- interface between Nb(110) and TaN-terminated ε-Fe2N-type Ta2N(10−11): ML-r2SCAN+rVV10 (remark: this method failed a lab check) ideal work of separation 3.8 J/m^2